Rough figures, taken from calculations and perturbed at random

GaP (F-43m), substitutional Si on the Ga sublattice diffusing with a Ga vacancy with charge -2, zinc-blende / approximate r2SCAN / kinetic barrier to long-range diffusion (in all three dimensions): 2.26 eV
β-Ga2O3, He_i in charge state 0 / approximate r2SCAN / hopping barrier for long-range diffusion (along [0 1 0]): 0.36 eV
Au, Ge_Au bound to a nearest-neighbour Au vacancy, fcc / approximate r2SCAN / migration enthalpy (in all three dimensions): 0.44 eV
Y2O3 (Ia-3), O-site Cl with an adjacent O vacancy, q = +3, bixbyite / approximate HSE06 / migration energy (in all three dimensions): 1.34 eV
GaN, interstitially diffusing Hf in charge state +4, wurtzite / approximate HSE06 (remark: In r2SCAN a form with the displaced host atom further from the guest, or the host further rearranged, lies up to 0.2 eV below the lowest compact form) / migration energy (within the (0 0 1) plane): 1.58 eV
C (Fd-3m), Fe interstitial, q = +1, diamond-cubic, unpaired electrons: 1 / approximate r2SCAN / long-range migration barrier (in all three dimensions): 1.63 eV
zinc-blende ZnSe, S(i) with charge 0 / approximate r2SCAN / energy barrier for diffusion (excluding formation) (in all three dimensions): 0.17 eV
ZnS, Cl_S–V_S complex carrying total charge +1, zinc-blende / approximate HSE06 / migration barrier (in all three dimensions): 2.94 eV
BAs, Li in interstitial configuration [+1], zinc-blende / approximate HSE06 / long-range migration barrier (in all three dimensions): 1.35 eV
ZrO2, As interstitial in the -1 charge state, monoclinic / approximate HSE06 / hopping barrier for long-range diffusion (within the (1 0 0) plane): 1.82 eV
Ge (Fd-3m), interstitial N diffusion, diamond-cubic, charge -1 / approximate HSE06 (remark: At the lowest form or the saddle a carrier is only weakly bound, and spreads over much of the supercell) / migration energy (in all three dimensions): 1.12 eV
InGaAs2 (P-4m2), La migration by the interstitial mechanism, ordered zinc-blende, charge +3 / approximate r2SCAN / activation energy for migration (within the (0 0 1) plane): 0.88 eV